Compound	Space group	System	Functional	Remark	Result
In0.5Al0.5P/In0.0625Al0.25Ga0.6875As0.5P0.5 on GaAs(110)	-	-	ML-HSE06 + SOC	this method failed a lab check	conduction-band offset (In0.0625Al0.25Ga0.6875As0.5P0.5 minus In0.5Al0.5P) 0.18 eV
Sc2SnS4(101) surface	Pnma	-	ML-RPBE	-	C adsorption energy (RPBE) 4.24 eV
Be3N2	Ia-3	Be vacancy	ML-HSE06	further charges may be stable	(0/-) CTL above the VBM 0.65 eV
crystalline Hf3NbC4 on amorphous ZrO2 with 7 O/nm² between them	-	-	ML-r2SCAN	a learned potential made the glass	unrelaxed Wad 3.28 J m⁻²
KFe2(HPtO3)(PtO3)3	P2	-	ML-r²SCAN+U	-	G-modulus 57 GPa
RhTaMoO7	P21	-	ML-r²SCAN+rVV10	without LO-TO splitting	highest phonon wavenumber at q = 0 (without LO–TO splitting) 915 cm^-1
TiTaMoRh	F-43m	-	ML-r2SCAN	-	G-modulus 107 GPa
Sr3RhS4	C2/m	-	ML-r2SCAN	-	heat of formation -1.82 eV atom⁻¹
Ni2Nb3SbO12	C2/c	-	ML-HSE06	-	high-frequency dielectric constant 4.86
Hf12TiSn3	I-4	-	ML-r2SCAN	-	incompressibility 111 GPa
γ′-Cu3Al(100)/orthorhombic SrBi2Ta2O9(110) Schottky contact	-	-	ML-r²SCAN+rVV10 with HSE06 band edges	this method failed a lab check	electron barrier height 0.31 eV
NbZn3	Pm-3m	Nb–Zn antisite pair, charge: 0	ML-r2SCAN	-	antisite pair formation energy (nearby sites) 2.34 eV
cubic MgPd(100)/tetragonal BiOI(001) Schottky contact	-	-	ML-r²SCAN+rVV10 with HSE06 band edges	this method failed a lab check	electron barrier height -0.56 eV
KBa3GeSe3	I-43m	-	ML-r2SCAN	without LO-TO splitting	highest phonon wavenumber at q = 0 (without LO–TO splitting) 178 cm^-1
SrHfO3/LaScO3 heterojunction, strained to SrTiO3 (001)	-	-	an ML model of a dielectric-dependent hybrid + SOC	this method failed a lab check	valence-band offset (SrHfO3 minus LaScO3) -0.54 eV
Na2In5Sb3S6	P42/nmc	-	ML-r²SCAN+rVV10	-	G-modulus 18.1 GPa